Output of a DFT surrogate

With ML-DFT (r2SCAN), we obtain for a (001)-oriented SrNdCoSi surface (P4/nmm) an electron work function of 2.78 eV.

Calculations on a (10-10)-oriented Ba3Si5 surface (P6_3/mmc) with ML-DFT (r2SCAN) yield an electron work function of 2.50 eV.

With ML-DFT (r2SCAN), we obtain for a (111)-oriented BaSi6 surface (Cmcm) an electron work function of 3.50 eV.

Calculations on a (201)-oriented Ti2BC surface (C2/m) with ML-DFT (r2SCAN) yield an electron work function of 4.08 eV.

Calculations on a (111)-oriented MoCr3 surface (Pm-3m) with ML-DFT (r2SCAN) yield an electron work function of 4.31 eV.

Calculations on a (100)-oriented AuZn2Ga8 surface (C2/m) with ML-DFT (r2SCAN) yield an electron work function of 4.30 eV.

Calculations on a (010)-oriented BaPt3As surface (Cmcm) with ML-DFT (r2SCAN) yield an electron work function of 3.60 eV.

Calculations on the (011) surface of Pd3Pt2Zn3 (Immm) with ML-DFT (r2SCAN) yield an electron work function of 4.66 eV.

Calculations on a (11-1)-oriented Ni2Rh13 surface (C2/m) with ML-DFT (r2SCAN) yield an electron work function of 4.68 eV.

Calculations on a (0001)-oriented V3WS6 surface (P6_3/mcm) with ML-r2SCAN+rVV10 yield an electron work function of 4.15 eV.

Calculations on a (051)-oriented VIn2 surface (Immm) with ML-DFT (r2SCAN) yield an electron work function of 4.17 eV.

With ML-DFT (r2SCAN), we obtain for a (131)-oriented LaTi2Zr2 surface (C2/m) an electron work function of 3.48 eV.

Calculations on a (110)-oriented β-NbH surface with ML-DFT (r2SCAN) yield an electron work function of 4.03 eV.

Calculations on a (10-11)-oriented Ti4C2BrN7 surface (P-3m1) with ML-DFT-PBEsol yield an electron work function of 4.75 eV.

With ML-DFT-PBEsol, we obtain for a (001)-oriented NbFe2Rh3 surface (P-4m2) an electron work function of 4.58 eV.

With ML-DFT (r2SCAN), we obtain for a (021)-oriented Y4CBiSb surface (Cmcm) an electron work function of 2.85 eV.